Estimates, from a fitted model

Columns: ML-estimated direct gap [eV]; ML-estimated mean atomic volume [Å³ per atom]; ML-estimated Debye temperature Θ_D [K]; ML-estimated bulk modulus K [GPa]
P2_12_12_1 Li3BiS3: 2.49, 19.6, 265, 31.4
LiCaInAs2: 1.40, 23, 299, 50
In0.566Fe2.264O4: 2.45, 11.0, 524, 195
NaGeAs: 1.08, 24, 282, 38.1
BiO0.8Se0.2I: 1.81, 26, 141, 35.4
P6_3/mmc MoGe0.001Se1.999: 1.49, 20, 251, 45.2
H2Se: 4.05, 17.2, 166, 7.9
ZrSnO3: 3.34, 16.9, 297, 27.1
Ca3AgH6BrN4: 3.76, 13.2, 327, 38.2
LiInAs2O7: 5.04, 12.4, 410, 83
CaPr2Sm2PbO9: 4.18, 14.7, 381, 132
LaMoN3: 1.91, 12.9, 432, 161